Estimates for ideal, clean interfaces

{"formula": "LaZn5(10-10) (P6/mmm)/BaO(100) (Fm-3m)", "xc": "ML-r²SCAN+rVV10", "remark": "this method failed a lab check: work of separation", "work of interfacial separation [J/m^2]": 0.93}
{"formula": "Pm-3m PrHg(111) on P213 RuSi(110)", "xc": "ML-r²SCAN+rVV10", "remark": "this method failed a lab check: work of separation", "work of interfacial separation [J/m^2]": 3.02}
{"formula": "Pd(001) on Y2SiO5(001) (X2 oxyorthosilicate structure)", "xc": "ML-r²SCAN+rVV10", "remark": "this method failed a lab check: a work of adhesion's change between two substrates", "work of separation (WoS) [J/m^2]": 1.12}
{"formula": "La2BiO2(101) (I4/mmm)/BaAgSb(10-12) (P63/mmc)", "xc": "ML-r²SCAN+rVV10", "remark": "this method failed a lab check: work of separation", "work of interfacial separation [J/m^2]": 0.95}
{"formula": "Ti2C(111) (Fd-3m)/LaCd(111) (Pm-3m)", "xc": "ML-r²SCAN+rVV10", "work of interfacial separation [J/m^2]": 2.52}
{"formula": "TaSb2(20-1) (C2/m)/Y2BiO2(101) (I4/mmm)", "xc": "ML-r²SCAN+rVV10", "work of interfacial separation [J/m^2]": 1.05}
{"formula": "WO3(001) (P4/nmm)/HfO2(100) (P42/nmc)", "xc": "ML-r²SCAN+rVV10", "work of interfacial separation [J/m^2]": 0.6}
{"formula": "TaC(100) (Fm-3m)/Nb(110) (Im-3m)", "xc": "ML-r²SCAN+rVV10", "work of interfacial separation [J/m^2]": 3.82}
{"formula": "Ho2O2Se(0001) (P-3m1)/SiO2(100) (P41212)", "xc": "ML-r²SCAN+rVV10", "work of interfacial separation [J/m^2]": 2.49}
{"formula": "Fm-3m Al(110) on I-42d CdGeAs2(100)", "xc": "ML-r²SCAN+rVV10", "remark": "this method failed a lab check: work of separation", "work of interfacial separation [J/m^2]": 1.15}
{"formula": "Ti5Te4(100) (I4/m)/Al(111) (Fm-3m)", "xc": "ML-r²SCAN+rVV10", "work of interfacial separation [J/m^2]": 0.58}
{"formula": "WSi2(001) (I4/mmm)/TiN(100) (Fm-3m)", "xc": "ML-r²SCAN+rVV10", "work of interfacial separation [J/m^2]": 1.73}
{"formula": "I4/mmm TiH2(101) on Pnma Ni3B(001)", "xc": "ML-r²SCAN+rVV10", "work of interfacial separation [J/m^2]": 3.5}
{"formula": "Al(100) (Fm-3m)/Bi12SiO20(110) (I23)", "xc": "ML-r²SCAN+rVV10", "remark": "this method failed a lab check: work of separation", "work of interfacial separation [J/m^2]": 1.44}
{"formula": "Fm-3m NiSi2(111) on C2/c BiVO4(11-1)", "xc": "ML-r²SCAN+rVV10", "remark": "this method failed a lab check: work of separation", "work of interfacial separation [J/m^2]": 1.13}
{"formula": "TiAl(101) (P4/mmm)/CoSn(10-10) (P6/mmm)", "xc": "ML-r²SCAN+rVV10", "work of interfacial separation [J/m^2]": 3.1}
{"formula": "SrMoO4(001) (I41/a)/Ag2ZnSnS4(001) (I-42m)", "xc": "ML-r²SCAN+rVV10", "work of interfacial separation [J/m^2]": 0.55}
{"formula": "RbCaF3(100) (Pm-3m)/SrTiO3(100) (Pm-3m)", "xc": "ML-r²SCAN+rVV10", "work of interfacial separation [J/m^2]": 1.06}
{"formula": "Ta2GaC(0001) (P63/mmc)/IrSb3(110) (Im-3)", "xc": "ML-r²SCAN+rVV10", "remark": "this method failed a lab check: work of separation", "work of interfacial separation [J/m^2]": 3.14}
{"formula": "Au(110) (Fm-3m)/ZrPtGe(001) (Pnma)", "xc": "ML-r²SCAN+rVV10", "work of interfacial separation [J/m^2]": 2.8}
{"formula": "HfS2(0001) (P-3m1)/Ge2As2Te5(0001) (P-3m1)", "xc": "ML-r²SCAN+rVV10", "work of interfacial separation [J/m^2]": 0.28}
{"formula": "Ta2N(10-10) (P-31m)/LiPd(10-11) (P-6m2)", "xc": "ML-r²SCAN+rVV10", "work of interfacial separation [J/m^2]": 2.93}
{"formula": "TaN(11-20) (P-6m2)/Ge(111) (Fd-3m)", "xc": "ML-r²SCAN+rVV10", "remark": "this method failed a lab check: work of separation", "work of interfacial separation [J/m^2]": 2.3}
{"formula": "Ti5Si3(10-10) (P63/mcm)/Co(100) (Fm-3m)", "xc": "ML-r²SCAN+rVV10", "work of interfacial separation [J/m^2]": 5.21}